Estimated by a model fitted to DFT

## 4H-SiC, nearest-neighbor pair of a Li atom at an interstitial site and N replacing a Si atom
ML-HSE06 results
remark: shallow levels aren't counted
transition level above valence band (+2/+1): 1.1 eV

## ZnS (F-43m), Hf atom at an interstitial site in charge state +2, zinc-blende
surrogate r2SCAN results
migration barrier: 1.2 eV

## α-Al2O3, As-on-O substitution and Sb substituting for Al on neighbouring sites
estimated HSE06 results
binding energy (Fermi level at mid-gap): 2.38 eV

## germanium, C substituting for Ge and the Cl_Ge substitutional defect on neighbouring sites
ML-HSE06 results
remark: shallow levels aren't counted
ε(+1/0) above the valence band maximum: 0.57 eV

## zinc-blende GaAs, 1NN complex of I on the As sublattice with Si substituting for Ga
surrogate HSE06 results
remark: shallow levels aren't counted
transition level above valence band (+1/-1): 1.31 eV

## monoclinic ZrO2, W on Zr's site next to interstitial H
ML-predicted HSE06 results
energy lowering upon pairing, W_Zr(0) + H_i(+1) → W_Zr–H_i(+1): 0.22 eV

## beta-Ga2O3 (C2/m), interstitial F atom immediately neighbouring the Ge_Ga substitutional defect
ML-predicted HSE06 results
Fermi-level-dependent binding energy at the conduction band's bottom: 0.49 eV

## β-Si3N4 (P63/m), germanium on the silicon site next to manganese in place of one silicon atom
surrogate HSE06 results
binding energy associated with Ge_Si(0) + Mn_Si(+1) → Ge_Si–Mn_Si(+1): 0.02 eV